{"compound": "melt-quenched amorphous Si30.6Ge10.2O14.8N44.4", "method": "ML-r2SCAN+rVV10", "remark": "a learned potential made the glass", "Young's modulus [GPa]": 187}